Estimates for ideal, clean interfaces

Crystal & Functional & Remark & Interface separation energy [J/m2] \\
\hline
TaC (100) with an Al (111) overlayer & ML-predicted r²SCAN+rVV10 & - & 1.65 \\
cubic GeTe (110) with a Be (0001) overlayer & ML-predicted r²SCAN+rVV10 & this method failed a lab check: work of separation & 0.75 \\
Fm-3m HgPo(100) on Pm-3m VTc(110) & ML-predicted r²SCAN+rVV10 & - & 2.54 \\
Im-3m W(110) on Pnma YAlO3(100) & ML-predicted r²SCAN+rVV10 & this method failed a lab check: work of separation & 1.95 \\
P6/mmm LaCu2(0001) on Fm-3m CoSi2(110) & ML-predicted r²SCAN+rVV10 & - & 2.96 \\
TeO$_{3}$ (0001) with a SrCl$_{2}$ (111) overlayer & ML-predicted r²SCAN+rVV10 & - & 0.83 \\
Y$_{2}$BiO$_{2}$ (001) with a tetragonal YSi$_{2}$ (001) overlayer & ML-predicted r²SCAN+rVV10 & - & 2.45 \\
Im-3m Mo(111) on P-3m1 Ag2BaS2(0001) & ML-predicted r²SCAN+rVV10 & this method failed a lab check: work of separation & 2.6 \\